Q: What does ML-r2SCAN give for orthorhombic K5AgP6O18 in Amm2, #38?
A: The high-frequency dielectric constant ε_∞ (r2SCAN) is 2.31.

Task: estimate the ML-r2SCAN result for orthorhombic Cs2TaVGe2S10 in Ama2, #40.
Answer: high-frequency dielectric constant ε_∞ (r2SCAN) 5.16

Task: estimate the ML-HSE06 result for Lu3NbO7 in C2221.
Answer: optical permittivity ε_opt 4.18

Q: What does ML-r2SCAN give for Ag3AsSeO3 in R3c?
A: The high-frequency dielectric constant ε_∞ (r2SCAN) is 5.60.

Task: estimate the ML-r2SCAN result for triclinic Ba2Li4HfWO9 in P-1, #2.
Answer: high-frequency dielectric constant ε_∞ (r2SCAN) 3.79

Q: What does ML-r2SCAN give for RaSc2Se4 in Cmcm?
A: The high-frequency dielectric constant ε_∞ (r2SCAN) is 7.66.

Q: What does ML-r2SCAN give for hexagonal LiMnO4·3H2O in P63mc, #186?
A: The optical permittivity ε_opt is 2.90.

Q: What does ML-r2SCAN and HSE06 give for orthorhombic MnAuF5 in Cmce, #64?
A: The optical permittivity ε_opt is 3.08.

Q: What does ML-HSE06 give for C11H20N2O2 in Pc?
A: The optical permittivity ε_opt is 2.38.

Task: estimate the ML-r2SCAN result for monoclinic CsLa2NbO6 in C2/m, #12.
Answer: optical permittivity ε_opt 3.85

Task: estimate the ML-r2SCAN result for rhombohedral DyMgAsO in R-3m, #166.
Answer: high-frequency dielectric constant ε_∞ (r2SCAN) 7.00

Task: estimate the ML-r2SCAN result for Lu6Si4O17 in P2/c.
Answer: optical permittivity ε_opt 3.21

Task: estimate the ML-r2SCAN result for monoclinic Rb2SiTe3 in C2/m, #12.
Answer: high-frequency dielectric constant ε_∞ (r2SCAN) 4.48

Q: What does ML-HSE06 give for monoclinic Mg2Al3Zn3Ga2Sn2As11 in P21, #4?
A: The optical permittivity ε_opt is 9.5.

Q: What does ML-r2SCAN give for Cu2BeGeSe2S2 in Pmn21?
A: The optical permittivity ε_opt is 8.5.

Q: What does ML-HSE06 give for monoclinic NaAsSeS in Pm, #6?
A: The optical permittivity ε_opt is 8.8.

Task: estimate the ML-r2SCAN result for rhombohedral AgTaO3 in R-3, #148.
Answer: high-frequency dielectric constant ε_∞ (r2SCAN) 4.71

Task: estimate the ML-r2SCAN and PBEsol result for tetragonal Gd9SiPb14I7O33 in P4/mmm, #123.
Answer: optical permittivity ε_opt 6.31

Q: What does ML-HSE06 give for tetragonal Mg7Cd3Si2Sb16P4 in I-4, #82?
A: The optical permittivity ε_opt is 10.4.

Task: estimate the ML-r2SCAN result for monoclinic Sr5C2N6 in C2/c, #15.
Answer: high-frequency dielectric constant ε_∞ (r2SCAN) 4.12

Q: What does ML-r2SCAN give for K2AgLuF6 in I4/m?
A: The high-frequency dielectric constant ε_∞ (r2SCAN) is 2.21.

Q: What does ML-HSE06 give for monoclinic K4Nb2O7 in C2/m, #12?
A: The optical permittivity ε_opt is 2.66.

Q: What does ML-r2SCAN give for triclinic YBiLuRhO6 in P-1, #2?
A: The high-frequency dielectric constant ε_∞ (r2SCAN) is 6.02.

Task: estimate the ML-r2SCAN result for tetragonal Ba3Al2O6 in I4/mmm, #139.
Answer: optical permittivity ε_opt 3.79